Estimates for ideal, clean interfaces

fcc nickel (110) deposited on tetragonal barium molybdate (101)
functional: ML-predicted r2SCAN+rVV10
remark: this method failed a lab check: work of separation
W$_{sep}$: 0.86 J/m2

Heusler Co$_{2}$MnSn (111) deposited on cubic V$_{3}$Sb (100)
functional: ML-predicted r2SCAN+rVV10
W$_{sep}$: 4.77 J/m2

D03 triiron aluminide (100) deposited on tetragonal tantalum arsenide (103)
functional: ML-predicted r2SCAN+rVV10
W$_{sep}$: 3.12 J/m2

tetragonal zirconia (100) deposited on tetragonal Ba$_{4}$Sb$_{2}$O (001)
functional: ML-predicted r2SCAN+rVV10
W$_{sep}$: 1.23 J/m2

Pnma Co2Si(001) on P6/mmm YB2(10-10)
functional: ML-predicted r2SCAN+rVV10
W$_{sep}$: 4.81 J/m2

hcp erbium (10-10) deposited on rhombohedral Ba$_{2}$NF (01-12)
functional: ML-predicted r2SCAN+rVV10
remark: this method failed a lab check: work of separation
W$_{sep}$: 1.08 J/m2

cubic YIr$_{2}$ (110) deposited on fluorite-type praseodymium dihydride (110)
functional: ML-predicted r2SCAN+rVV10
W$_{sep}$: 2.98 J/m2

hexagonal palladium silicide (11-21) deposited on orthorhombic CaAg (111)
functional: ML-predicted r2SCAN+rVV10
W$_{sep}$: 2.23 J/m2

cubic LuRh$_{2}$ (100) deposited on cubic magnesium sulfide (100)
functional: ML-predicted r2SCAN+rVV10
remark: this method failed a lab check: work of separation
W$_{sep}$: 1.5 J/m2

R-3c Ni3C(10-14) on P212121 Ag2GeO3(001)
functional: ML-predicted r2SCAN+rVV10
remark: this method failed a lab check: work of separation
W$_{sep}$: 2.98 J/m2

rhombohedral Ba$_{2}$BiSbO$_{6}$ (0001) deposited on trigonal Mg$_{3}$Nb$_{6}$O$_{11}$ (0001)
functional: ML-predicted r2SCAN+rVV10
W$_{sep}$: 2.27 J/m2

anti-ThCr2Si2-type La$_{2}$BiO$_{2}$ (101) deposited on monoclinic boron carbide (010)
functional: ML-predicted r2SCAN+rVV10
remark: this method failed a lab check: work of separation
W$_{sep}$: 2 J/m2